This document contains no calculations or measurements, only machine-learned estimates of what each named method would give. Some random noise has been added.

The entry for the Pt_Ge-Ti_Ge complex in germanium (Ge) records the ML-predicted HSE pair binding energy for neutral defects (isolated defects minus complex) as 1.20 eV.
[ML-predicted r²SCAN] The bulk-to-interface transfer energy (dopant energy at the best interface site minus that in the semiconductor) for Cl at an interstitial site sitting between the a-Ta0.6Si0.4O2.3 film and the Si (001) surface (remark: an idealized interface; a learned potential made the glass) is -3.1 eV.
[ML-predicted r²SCAN] The best-site segregation energy (interface minus semiconductor interior) for the Mg-on-Si substitution located at the Si (111)/PdH (relaxed from COD 1539199) boundary (remark: an idealized interface) is about -3.32 eV.
In ML-predicted HSE, the complex binding energy (neutral pair from neutral constituents, energy cost of separating the pair) associated with the Ni–Ag complex (Ni_Ge–Ag_Ge) in germanium is 0.4 eV.
System: Ga-site Fe neighboring a Cr interstitial defect in alpha-GaN; functional: ML-predicted HSE; association energy (positive = bound) for neutral pair from neutral constituents: 2.4 eV.
The value we adopt for the ML-predicted HSE interstitial detachment energy (cost of moving the added interstitial far from the cluster, all species neutral) of the complex formed when an extra Au atom between lattice sites joins a vacancy whose nearest neighbours include three Al in diamond-cubic Ge (Fd-3m) is 4.21 eV.
We report the ML-predicted r²SCAN bulk-to-interface transfer energy (dopant energy at the best interface site minus that in the semiconductor) for one N atom in place of a host Si atom at the interface of Si (001) with an overlayer of a-La2O3 (remark: an idealized interface; a learned potential made the glass) as -1.13 eV.
Here the segregation energy per dopant atom for B substituting for Si at an interface site in the Nb3Ir (relaxed from COD 4124664)/Si (111) stack (remark: an idealized interface) is given by ML-predicted r²SCAN as -1.09 eV.
The ML-predicted HSE value of the pair binding energy (energy released on pairing) for neutral defects for interstitial B next to interstitial Ru in diamond-cubic Ge (Fd-3m) is 2.3 eV.
For the Sc–Ni complex (Sc_i–Ni_Si) in zinc-blende Si0.5Ge0.5 (an ordered alloy), the ML-predicted HSE E_bind for neutral defects (energy cost of separating the pair) is about 2.2 eV.
If ML-predicted HSE is used for a single Cu adatom taken up by a vacant Mo site in ML MoTe2, the resulting binding energy (separated minus paired, all defects neutral) is 2.3 eV.
Note on Ge substituting for Si at the interface between Ni2B and Si (001) (remark: an idealized interface): interface segregation energy (referenced to the dopant inside the semiconductor, negative if the best interface site attracts it) with ML-predicted r²SCAN is -0.1 eV.
Result for ML WSe2 with Sn substituting for W sitting right next to an added N atom on top of the layer, ML-predicted HSE level, neutral binding energy (referenced to the two isolated neutral defects, positive if pairing is favoured): 0.70 eV.
When the Ca–Fe complex (Ca_{Ge}–Fe_{i}) in tetragonal GeO2 is treated with ML-predicted HSE, the E_bind for neutral defects (> 0 is attractive) is 4.8 eV.
[ML-predicted HSE] The neutral-interstitial binding energy for the vacancy-dopant cluster S3V in Si with a single Hf interstitial attached is about 2.6 eV.
